# Neural-network predictions for possibly hypothetical materials (not simulated directly)

[ML-r2SCAN] Ta3V12Cd4Mo9Pt4 in Cc, (111) surface: work function φ = 4.11 eV
[ML-r2SCAN with HSE06 band edges] SrMgAs₃O₂N₅ in #14, oxygen vacancy (V_O) (remark: further charges may be stable): trap level Et − Ev (+/0) = 1.13 eV
[ML-r2SCAN+rVV10] Ba2CuAs in Fm-3m: estimated VBM–CBM gap = 0.54 eV
[ML-r2SCAN+rVV10] Sr₃Ga₂Te₂S₄(0001) surface in #166: ionization potential = 5.62 eV
[ML-r2SCAN+rVV10] BaLuAgTe₃ in #63: bulk modulus B0 = 40.7 GPa
[ML-r2SCAN] ScMg(CN2)N in R3m: ε(0) = 14.4
[ML-r2SCAN] Mg4Sc5Hf3N12 in C2/m, (11-2) surface: work function φ = 4.17 eV
[ML-r2SCAN and r2SCAN+rVV10] Cu2BeGeTe4 in I-4: electronic dielectric constant = 13.7
[ML-r2SCAN+U and HSE06] ZnSrPd₃O₈ in #166: electronic dielectric constant = 5.29
[ML-r2SCAN+rVV10 with HSE06 band edges] PtCoO₂(0001)/cubic HfO₂(110) (remark: this method failed a lab check): electron Schottky barrier = 2.31 eV
[ML-r2SCAN] Cd3MgSe4 in R3m: direction-averaged phonon thermal conductivity of the isotopically pure crystal at room temperature from the Boltzmann transport equation with r2SCAN = 5.5 W/(m K)
[an ML model of a dielectric-dependent hybrid + spin-orbit coupling] junction between PbZrO₃ and PbSn₀.₂₅Ti₀.₇₅O₃ (substrate: SrTiO₃(001)) (remark: this method failed a lab check): conduction band offset Ec(PbSn₀.₂₅Ti₀.₇₅O₃) − Ec(PbZrO₃) = -0.66 eV